Estimated by a model fitted to DFT

Calculations on interstitial Fe (Fe_i) diffusion in orthorhombic yttrium(III) fluoride (+1 charge state) with surrogate r2SCAN yield a migration barrier of 0.94 eV.
Calculations on interstitial B (B_i) diffusion in β-gallium sesquioxide (+1 charge state) with ML-estimated r2SCAN yield a migration barrier of 1.27 eV.
With surrogate HSE06, we obtain for Au migration by the interstitial mechanism in HfO2 [Pca21] (polar orthorhombic, charge +2) a migration barrier of 1.81 eV.
Calculations on interstitial As (As_i) diffusion in bulk 2H-tungsten(IV) selenide (+3 charge state) with estimated HSE06 yield a migration barrier of 1.34 eV.
With ML-predicted r2SCAN, we obtain for interstitial Na (Na_i) diffusion in monoclinic zirconium(IV) oxide (+1 charge state) a migration barrier of 2.33 eV.
Calculations on interstitial vanadium diffusion in fluorite-type calcium difluoride (+1 charge state) with estimated r2SCAN yield a migration barrier of 1.72 eV.
Calculations on migration of the Sr_Co–V_Co pair in fluorite-type cobalt disilicide with estimated r2SCAN yield a migration barrier of 2.92 eV.
Calculations on interstitial N (N_i) diffusion in 4H-carborundum (+1 charge state) with ML-estimated r2SCAN yield a migration barrier of 2.43 eV.
With ML-r2SCAN, we obtain for interstitial Ta (Ta_i) diffusion in garnet Y3Al5O12 (+3 charge state) a migration barrier of 1.29 eV.
With surrogate HSE06, we obtain for interstitial Co (Co_i) diffusion in zinc telluride (+3 charge state) a migration barrier of 0.87 eV.
With ML-r2SCAN, we obtain for migration of the Ni_C–V_C pair in rock-salt tantalum(IV) carbide a migration barrier of 3.99 eV.
With ML-r2SCAN, we obtain for migration of the P_Ru–V_Ru pair in elemental ruthenium a migration barrier of 1.76 eV.
With surrogate r2SCAN, we obtain for interstitial Br (Br_i) diffusion in zinc-blende boron nitride (-1 charge state) a migration barrier of 2.43 eV.
Calculations on interstitial S (S_i) diffusion in gallium(III) antimonide (neutral) with surrogate r2SCAN yield a migration barrier of 0.86 eV.
With ML-HSE06, we obtain for migration of the Fe_Si–V_Si pair in elemental silicon (+3 charge state) a migration barrier of 1.81 eV.
With ML-estimated r2SCAN, we obtain for I migration by the vacancy mechanism in InP [F-43m] (zinc-blende, on P's site, paired with a vacancy of P, charge +1) a migration barrier of 2.5 eV.
Calculations on interstitial Pd (Pd_i) diffusion in hexagonal lanthanum sesquioxide (+4 charge state) with ML-r2SCAN yield a migration barrier of 1.78 eV.
Calculations on Mn migration by the vacancy mechanism in MgO [Fm-3m] (rock-salt, on Mg's site, paired with a vacancy of Mg, charge 0) with ML-r2SCAN yield a migration barrier of 2.65 eV.
Calculations on interstitial Co (Co_i) diffusion in zircon-type hafnium(IV) silicate (+3 charge state) with ML-estimated r2SCAN yield a migration barrier of 1.01 eV.
Calculations on migration of the Zn_Ga–V_Ga pair in gallium mononitride (-3 charge state) with ML-estimated HSE06 yield a migration barrier of 2.24 eV.
With ML-predicted r2SCAN, we obtain for migration of the B_Ta–V_Ta pair in WC-type tantalum(III) nitride a migration barrier of 3.35 eV.
With ML-predicted r2SCAN, we obtain for interstitial Si (Si_i) diffusion in bulk 2H-moly disulfide (-2 charge state) a migration barrier of 1.14 eV.
With ML-estimated r2SCAN, we obtain for interstitial Br (Br_i) diffusion in rhombohedral lanthanum aluminium oxide (-1 charge state) a migration barrier of 1.25 eV.
Calculations on Se migration by the vacancy mechanism in Y2O3 [Ia-3] (bixbyite, on O's site, paired with a vacancy of O, charge 0) with surrogate HSE06 yield a migration barrier of 2.9 eV.
With ML-HSE06, we obtain for interstitial Co (Co_i) diffusion in aluminium arsenide (+1 charge state) a migration barrier of 0.64 eV.
Calculations on interstitial Fe (Fe_i) diffusion in zinc monoselenide (+3 charge state) with ML-r2SCAN yield a migration barrier of 0.77 eV.
With surrogate r2SCAN, we obtain for Pt migration by the interstitial mechanism in ZnS [F-43m] (zinc-blende, charge +2) a migration barrier of 0.83 eV.
With surrogate r2SCAN, we obtain for B migration by the vacancy mechanism in CdTe [F-43m] (zinc-blende, on Cd's site, paired with a vacancy of Cd, charge -1) a migration barrier of 1.99 eV.
Calculations on Sn migration by the interstitial mechanism in Cu2O [Pn-3m] (cuprite, charge +2) with ML-predicted r2SCAN yield a migration barrier of 0.6 eV.
Calculations on migration of the W_Ga–V_Ga pair in gallium monoarsenide (neutral) with surrogate r2SCAN yield a migration barrier of 2.26 eV.
Calculations on Mn migration by the interstitial mechanism in SnO2 [P42/mnm] (rutile, charge +1) with ML-estimated HSE06 yield a migration barrier of 0.34 eV.
Calculations on Ag migration by the interstitial mechanism in Al2O3 [C2/m] (θ-phase, charge +2) with surrogate r2SCAN yield a migration barrier of 0.44 eV.